Output of a DFT surrogate for real and hypothetical materials (not calculations):

RaCoO3 (P63/mmc); ML-r²SCAN+U; G: 40.9 GPa
rhombohedral LuScPtN3C3Au (R3); ML-DFT (r2SCAN); G: 27.4 GPa